Learned estimates of DFT results for possibly hypothetical materials (not first-principles results).

Mo5P4 (space group I4/m, #87) | ML-DFT (r2SCAN) | bulk modulus B: 200 GPa